ML estimates for known or invented materials (not calculations)

When Si5C4N in #71 is calculated with ML-r2SCAN, the plasma frequency is 3.8 eV.

When the interface of In0.5Al0.3125Ga0.1875As with InxAl1−xAs (x = 0.875), strained to In0.875Al0.125As (001) is calculated with ML-HSE06+SOC (remark: this method failed a lab check), the band offset VBM(In0.5Al0.3125Ga0.1875As) − VBM(In0.875Al0.125As) is 0.0 eV.

We ran ML-r2SCAN on KMoS3F in #11 and found that its high-frequency dielectric constant ε_∞ (r2SCAN) is 5.2.

When GdCu3Al2 in Cmmm is calculated with ML-r2SCAN, quasi-harmonic to first order, the direction-averaged linear expansion coefficient α_L(300 K) computed with the r2SCAN functional is 13 ×10⁻⁶ K⁻¹.

We ran ML-r2SCAN and r2SCAN+rVV10 on Sn4As6P4S21 in #159 and found that its high-frequency dielectric constant ε_∞ is 6.7.

We ran ML-r2SCAN on NRuMnIn in #216 and found that its plasma frequency is 3.4 eV.

When GaN(10-10) covered by ScNi2Ga is calculated with ML-r2SCAN, the interfacial energy is 0.3 J/m^2.

We ran ML-r2SCAN+rVV10 on K4Ta2S11 in #84 (for T = 300 K) and found that its isotopically pure lattice thermal conductivity is 0.6 W/m-K.

We ran ML-r2SCAN on the Pd_Pt–Pt_Pd double antisite in SrZr2Pd2Pt7 in #166 (charge: 0) and found that its site-exchange energy for two neighboring atoms is 0.1 eV.

We ran ML-r2SCAN on Y_La in La2O3 in #164 (remark: further charges may be stable) and found that its ε(0/-1) − E_v is 5.1 eV.

We ran ML-r2SCAN+rVV10 with HSE06 band edges on fcc Au(100)/tetragonal ThOSe(001) (remark: this method failed a lab check) and found that its φ_Bn is -0.2 eV.

When the single-layer PbI2/Ta2Se interface is calculated with ML-r2SCAN+rVV10 with HSE06 band edges (remark: this method failed a lab check), the φ_Bn is -0.3 eV.

We ran ML-r2SCAN+rVV10 with HSE06 band edges on F-43m GaSb(100) on P63/mmc MoS2(0001) and found that its band offset VBM(GaSb) − VBM(MoS2) is 1.2 eV.

When crystalline Tl3W on amorphous HfO2 is calculated with ML-r2SCAN (remark: a learned potential made the glass), the work of adhesion W_ad for rigid separation is 0.6 J/m^2.

We ran ML-r2SCAN on the (101) surface plane of KCuCO3 in #73 (from the bulk band edges) and found that its ionization potential (IP) is 4.2 eV.

We ran ML-HSE06, on the structure from r2SCAN+U on LaNdNiO4 in #139 and found that its high-frequency dielectric constant ε_∞ is 4.6.

We ran ML-RPBE on the (111) surface plane of ThCo3 in #221 and found that its RPBE adsorption energy of OH is -1.0 eV.

We ran ML-G0W0 with spin-orbit coupling on ordered Ta1.5Nb0.5O5 in #15 and found that its predicted band gap is 4.4 eV.

We ran ML-r2SCAN on the (010) surface plane of Pt3Ag2Au4 in #10 and found that its E_vac − E_F is 5.2 eV.

When a-Ti0.44Zr0.35Nb0.21O2.105 is calculated with ML-r2SCAN+rVV10 (remark: a learned potential made the glass), the energy of formation ΔE_f is -3.3 eV per atom.

When TiNbNiZn in #99 is calculated with ML-r2SCAN, the plasma frequency is 3.9 eV.

We ran ML-r2SCAN on ScCrIn3Au3O10 in P-3m1 and found that its high-frequency dielectric constant ε_∞ (r2SCAN) is 5.9.

We ran ML-r2SCAN on K2CdNp3O12 in #12 and found that its formation energy is -2.5 eV per atom.

When CaTi(AsO4)2 in #12 is calculated with ML-r2SCAN, the average electron effective mass is 2.0 mₑ.

We ran ML-r2SCAN on Zn32InB7P8S32 in #15 and found that its bulk modulus B_0 is 79 GPa.

When CaMg2BiP in #156 is calculated with ML-r2SCAN+rVV10, the average electron effective mass is 0.4 mₑ.

When the V(110)/diamond-structured C(110) interface is calculated with ML-r2SCAN+rVV10 with HSE06 band edges, the φ_Bn is 4.0 eV.

When Li4MoAs4W3O24 in P-31c is calculated with ML-HSE06, the predicted band gap is 3.4 eV.

When VRhSn in #216 is calculated with ML-r2SCAN, the effective mass of holes is 1.1 mₑ.

We ran ML-RPBE on the (001) surface plane of FeZn5Al6 in #71 and found that its DFT (RPBE) adsorption energy for N* is -0.4 eV.

When Sr4AsTe2I in #139 is calculated with ML-HSE06, the predicted band gap is 2.0 eV.

We ran ML-r2SCAN+rVV10 on Pbcn V2C(111) on P42/m PdS(101), fit 2 (remark: this method failed a lab check) and found that its interface separation energy is 3.8 J/m^2.